Estimates from a network trained on simulations for possibly hypothetical materials.

Calculations on monoclinic ScW₂N₅ (C2/c) with ML-GW (G₀W₀@r2SCAN) yield an estimated band gap of 1.77 eV.
Calculations on cubic Ni₂SeS (Pn3̄m) with ML-HSE06 yield an estimated band gap of 0.00 eV.
Calculations on orthorhombic NaLi₂InBr₄Cl₂ (Pmm2) with ML-HSE06 yield an estimated band gap of 3.50 eV.
Calculations on Mg2NiH5 (P4/nmm) with ML-HSEsol yield an estimated band gap of 0.09 eV.
Calculations on orthorhombic RbInAsTe (Cmcm) with ML-HSEsol yield an estimated band gap of 1.19 eV.
With ML-HSE06, we obtain for triclinic SrGe₁₅O₃₁ (P1) an estimated band gap of 4.86 eV.
Calculations on Sr3MnFeO7 (I4mm) with ML-HSE06 yield an estimated band gap of 0.00 eV.
With ML-HSE06, we obtain for trigonal ZnSi₈P (P3̄m1) an estimated band gap of 0.52 eV.
With ML-HSE06, we obtain for monoclinic BaCa₂PbBr₈ (P2/m) an estimated band gap of 4.65 eV.
With ML-HSE06, we obtain for orthorhombic LaBiO₂ (Cccm) an estimated band gap of 0.00 eV.
With ML-HSE06, we obtain for triclinic C₂₀H₁₄CuO₁₀ (P1̄) an estimated band gap of 3.48 eV.
Calculations on monoclinic Cd₈H₃C₄Br₄N₈Cl (P2₁/c) with ML-HSE06 yield an estimated band gap of 3.37 eV.
With ML-HSE06, we obtain for rhombohedral CdBaSe₂ (R3m) an estimated band gap of 2.10 eV.
With ML-HSE06, we obtain for orthorhombic TaC₂H₆TeCl₅ (Cmc2₁) an estimated band gap of 2.79 eV.
With ML-HSE06, we obtain for Mg4InPSe4 (I41md) an estimated band gap of 1.78 eV.
With ML-HSE06, we obtain for Ba2GaNbSe6 (P-1) an estimated band gap of 0.73 eV.
Calculations on orthorhombic CuCoZrS₄ (Imma) with ML-G0W0 with spin-orbit coupling yield an estimated band gap of 0.46 eV.
Calculations on RbAg2SbS4 (I-42m) with ML-DD-r2SCANH with spin-orbit coupling yield an estimated band gap of 1.81 eV.
With ML-HSE06, we obtain for monoclinic K₆Ir₂KrF₁₆ (Cm) an estimated band gap of 1.98 eV.
With ML-DD-r2SCANH with spin-orbit coupling, we obtain for orthorhombic Cs₂ZrMnSe₄ (Pbcm) an estimated band gap of 3.08 eV.
With ML-HSE06, we obtain for tetragonal Ba₁₂Ca₃In₂H₄S₁₄F₂ (I4/mmm) an estimated band gap of 1.80 eV.
Calculations on trigonal Mg₂ZnCdP₈ (P3̄m1) with ML-evGW0 yield an estimated band gap of 1.32 eV.
Calculations on tetragonal Nd₈Y₇ScB₁₆N₃₂ (P4̄) with ML-HSE06 (remark: 4f levels left out) yield an estimated band gap of 2.79 eV.
With ML-HSE06, we obtain for cubic CdMnIn₄O₈ (F4̄3m) an estimated band gap of 1.74 eV.
Calculations on monoclinic Sr₂CaWO₆ with ML-G₀W₀@HSE06 with spin-orbit coupling yield an estimated band gap of 5.48 eV.
With ML-HSE06, we obtain for orthorhombic AgHoGaAsS₂ (Imm2) (remark: 4f levels left out) an estimated band gap of 0.97 eV.
Calculations on monoclinic Li₆NCl₃ (P2₁/c) with ML-HSE06 yield an estimated band gap of 3.68 eV.
Calculations on trigonal Mg₂Ga₂Tc₂O₉ (P3̄c1) with ML-HSE06 yield an estimated band gap of 3.52 eV.
With ML-HSE06, we obtain for trigonal KTlHgF₆ (P3̄1c) an estimated band gap of 4.25 eV.
With ML-HSE06+D3, we obtain for orthorhombic Cs₂K₂ZnIn₂As₄ (Pccm) an estimated band gap of 1.39 eV.
Calculations on Na3CrSe3 (C2/m) with ML-HSE06 yield an estimated band gap of 1.63 eV.
With ML-HSE06, we obtain for monoclinic C₉H₁₃AsO₆S (P2₁) an estimated band gap of 5.00 eV.